compound & space group & theory & ionization energy [eV] \\
\hline
(11$\bar{1}$) K$_5$RbAlGaTe$_6$ surface & C2/c & ML-r2SCAN+rVV10 & 3.98 \\